Calculated results with some random noise added

Formula, Space group, System, Method, Remark, Transition level above valence band (-2/-3) [eV]
α-Al2O3, R-3c, C on Al's site next to Zr on Al's site, approximate HSE06, C_Al–Zr_Al(-2) has rearranged away from the named sites; the host may rearrange around C_Al–Zr_Al(-2); C_Al–Zr_Al(-3) has rearranged away from the named sites; the host may rearrange around C_Al–Zr_Al(-3), 5.3